{"compound": "Pd-Zn-Mn compound Pd3Zn2Mn2", "space_group": "R-3m, rhombohedral", "method": "ML-r²SCAN", "density [g/cm³]": 8.94}